# Predictions of a model fitted to DFT for known or invented materials (not calculations)

At the ML-r²SCAN level, $\mathrm{V_{P}}^{0}$ in orthorhombic Y$_{3}$Ta$_{6}$Ge$_{3}$P$_{5}$ (Cmcm) (P-rich limit) shows a defect formation enthalpy ΔH$_{f}$ of 3.58 eV.
At the ML-r²SCAN level, $\mathrm{V_{Ir}}^{0}$ in tetragonal Hf-Ir-Mn compound HfIrMn$_{5}$ (P4/mmm) (Ir-rich limit) shows a defect formation enthalpy ΔH$_{f}$ of 3.09 eV.